Neural-network predictions for real and hypothetical materials

When the Hg0.6875Cd0.3125Se–In0.4375Ga0.5625As0.9375P0.0625 heterointerface, pseudomorphic on CdTe(001) is calculated with ML-HSE06 + spin-orbit coupling (remark: this method failed a lab check), the electron barrier from the first layer into the second is 0.27 eV.

We ran ML-r²SCAN+rVV10 with HSE06 band edges on the nickel(110)/single-layer platinum diselenide contact (remark: this method failed a lab check) and found that its electron barrier is 1.10 eV.

We ran ML-r²SCAN+D4 on the (010) face of monoclinic S1 Si1 Te1 (Pc) and found that its surface energy is 0.31 J/m².

When amorphous Mg0.71N0.18H0.11 (mass density 2.251 g cm⁻³) is calculated with ML-r²SCAN+rVV10 (remark: a learned potential made the glass), the formation energy is -0.28 eV/atom.

When the (111) face of cubic O7 P2 Y2 (Fd-3m) is calculated with ML-RPBE, the adsorption energy of OOH by RPBE is 3.33 eV.

When the hexagonal nickel nitride (0001)/hexagonal beryllium oxide (0001)A interface is calculated with ML-r²SCAN+rVV10 (remark: this method failed a lab check), the work of separation is 1.81 J/m².

When interstitial Li in BaF2 (Pnma) is calculated with ML-HSE (remark: further charges may be stable), the transition level above valence band (+1/0) is 8.44 eV.

When the (101) face of tetragonal ordered GaSb0.5As0.5 (I-42d) (from the bulk band edges) is calculated with ML-r²SCAN+rVV10, the ionization potential is 4.72 eV.

When a dilute Pt solute in Ba (P63/mmc) is calculated with ML-r²SCAN, the heat of solution from its element is -1.11 eV.

We ran ML-HSE06 + spin-orbit coupling on the ZnS0.375Te0.625–Al0.25Ga0.75As heterointerface, pseudomorphic on In0.25Al0.75As(001) (remark: this method failed a lab check) and found that its electron barrier from the first layer into the second is -0.32 eV.

We ran ML-r²SCAN+rVV10 on the iridium(100)/single-layer bismuth oxyiodide contact and found that its unrelaxed work of separation is 0.97 J/m².

When the (102) face of tetragonal Be1 Hg1 S2 (I-42d) is calculated with an ML model of the study of adsorption in HSE06+D4 (starting from r²SCAN's structures), the adsorption energy of N by HSE06+D4 is 1.90 eV.